Rough figures, taken from calculations and perturbed at random

approximate HSE06 predicts that the F_O-Sc_Hf pair in monoclinic HfO2 in P21/c (remark: at or just beyond a band edge in HSE06) has a thermodynamic charge transition level (-1/-2) from the valence band of 6.18 eV.
approximate HSE06 predicts that an interstitial Ga atom immediately neighbouring Mn substituting for Ga in hexagonal GaN (remark: Mn_Ga–Ga_i(+2) has rearranged away from the named sites; Mn_Ga–Ga_i(+1) has rearranged away from the named sites) has a position of the +2/+1 level above the VBM of 2.75 eV.